N22H22O4 in P-1 | ML-r2SCAN+rVV10 | predicted least direct gap slope with log volume: 0.85 eV
Zn3Ba2P4 in #6 | ML-r2SCAN | predicted least direct gap slope with log volume: 0.41 eV
CaMgS2 in #8 | ML-r2SCAN | predicted least direct gap slope with log volume: 1.81 eV
ZnMn3O7 in R-3 | ML-r2SCAN+U+rVV10 | predicted least direct gap slope with log volume: -2.02 eV
Ga2In3AsSe9 in #10 | ML-r2SCAN+rVV10 | predicted least direct gap slope with log volume: -0.79 eV
SiAs3(PO4)6 in R3 | ML-r2SCAN | predicted least direct gap slope with log volume: -0.50 eV
Ba5Ta2O10 in Cmc21 | ML-r2SCAN | predicted least direct gap slope with log volume: 0.78 eV
FeTi3V2(AsO4)6 in P1 | ML-r2SCAN+U | predicted least direct gap slope with log volume: 1.51 eV
SrCu2GeTeS3 in #8 | ML-r2SCAN | predicted least direct gap slope with log volume: -1.80 eV
ZnRa2SbN in #11 | ML-r2SCAN+rVV10 | predicted least direct gap slope with log volume: 0.83 eV
PtMn2O6 in #162 | ML-r2SCAN+U+rVV10 | predicted least direct gap slope with log volume: -0.98 eV
Sc2SeO6 in #136 | ML-r2SCAN | predicted least direct gap slope with log volume: -5.55 eV